compound, method, estimated first layer's gap [eV]
MgSe/In0.625Ga0.375As0.4375P0.5625 heterojunction grown on In0.25Ga0.75As(001), ML-HSE06 with spin–orbit coupling, 3.39
HgTe/InSb on CdTe(001), ML-HSE06 with spin–orbit coupling, 0.108
InxGa1−xSb (x = 0.125)/InAs heterojunction grown on InP(001), ML-HSE06 with spin–orbit coupling, 0.498
InxGa1−xAs (x = 0.625)/InAs1−xPx (x = 0.5) heterojunction grown on InP(001), ML-HSE06 with spin–orbit coupling, 0.526